# Machine-learning estimates

crystal & symmetry & system & theory & remark & mid-gap defect formation energy in the most favourable chemical-potential limit [eV] \\
\hline
NiSi$_{64}$ & R$\bar{3}$m & Co at an interstitial site & an ML model of the study of a defect (r2SCAN, against HSE06's band edges) & further charges may be stable & 2.38 \\